Ag<sub>3</sub>Ga<sub>2</sub>Zn<sub>8</sub> (space group R-3m) was studied in ML-r2SCAN, where its abs. cross section per particle volume (small sphere in water, 400–700 nm) equals 7.53 μm²/μm³.
FeNi<sub>2</sub>P<sub>3</sub>S<sub>15</sub>Tl<sub>9</sub> (space group Pmn2<sub>1</sub>) was studied in ML-r2SCAN, where its energy of the next conduction band above the lowest one equals 0.02 eV.